Rough figures, taken from calculations and perturbed at random

Formula  Space group  Case  Method  Remark  Result
ZrO2  P21/c  S migration by the interstitial mechanism, monoclinic, charge -2  approximate HSE06  r2SCAN's barrier changed by +0.90 eV from the smaller supercell to the larger, so it may not be converged in the cell's size; The r2SCAN search in 240 sites also met a path whose top is at only about 1.1 eV  activation energy for migration (within the (1 0 0) plane) 1.51 eV
rhombohedral LiTaO3  -  interstitial P atom carrying total charge +5  approximate r2SCAN  In r2SCAN a form with the displaced host atom further from the guest, or the host further rearranged, lies up to 1.1 eV below the lowest compact form; The lowest form's or the saddle's largest moves, in the smaller cell and then in HSE06, add up to over 0.8 Å, so HSE06's value is less sure  migration barrier (in all three dimensions) 2.5 eV
Al2O3  R-3c  S_O-V_O pair in charge state 0, corundum  approximate r2SCAN  At the highest saddle the closed shell isn't the lowest electronic state  migration enthalpy (within the (0 0 1) plane) 5.05 eV
MgO  -  interstitial N atoms, q = +1, rock-salt, unpaired electrons: 2  approximate r2SCAN  -  migration barrier (in all three dimensions) 2.61 eV
cubic BN  -  interstitial Ar atoms, q = 0  approximate r2SCAN  -  energy barrier for diffusion (excluding formation) (in all three dimensions) 0.73 eV
ZnS  -  vacancy-assisted Li on Zn sites (with V_Zn) with charge -3, zinc-blende  approximate r2SCAN  The guest and the vacancy have formal charges of one sign, so they may repel, and be kept together only by the definition  migration barrier (in all three dimensions) 0.93 eV
MoS2  P63/mmc  N migration by the interstitial mechanism, bulk 2H, charge 0, unpaired electrons: 1  approximate r2SCAN  -  rate-limiting migration barrier (within the (0 0 1) plane) 2.63 eV
Au  -  vacancy-mediated Sn_Au (V_Au partner), fcc  approximate r2SCAN  -  migration barrier (in all three dimensions) 0.84 eV
WS2  P63/mmc  Na_int in charge state +1, bulk 2H  approximate r2SCAN  r2SCAN's barrier changed by -0.16 eV from the smaller supercell to the larger, so it may not be converged in the cell's size  hopping barrier for long-range diffusion (within the (0 0 1) plane) 1.56 eV
TiN  -  In_Ti with a neighbouring V_Ti, rock-salt  approximate r2SCAN  -  migration enthalpy (in all three dimensions) 3.59 eV
BAs  -  diffusing In interstitials carrying total charge +1, zinc-blende  approximate r2SCAN  In r2SCAN another form that isn't compact lies up to 0.4 eV below the one that the barrier counts from  kinetic barrier to long-range diffusion (at least along [1 0 0]) 2.27 eV
WSe2  P63/mmc  +1 state of Ti_i, bulk 2H, unpaired electrons: 3  approximate HSE06  -  energy barrier for diffusion (excluding formation) (within the (0 0 1) plane) 1 eV
HfO2  -  Co on interstitial sites with charge 0, monoclinic, unpaired electrons: 1  approximate r2SCAN  -  kinetic barrier to long-range diffusion (within the (1 0 0) plane) 2.34 eV
AlN  P63mc  O hopping via vacancies, wurtzite, on N's site, paired with a vacancy of N, charge +2  approximate r2SCAN  The guest and the vacancy have formal charges of one sign, so they may repel, and be kept together only by the definition  migration enthalpy (within the (0 0 1) plane) 4.61 eV
TiO2  I41/amd  Mo interstitial in the +6 charge state, anatase  approximate HSE06  -  migration barrier (in all three dimensions) 2.52 eV
CdTe  F-43m  Ca_Cd bound to a nearest-neighbour Cd vacancy with charge -2, zinc-blende  approximate HSE06  -  migration barrier (in all three dimensions) 1.31 eV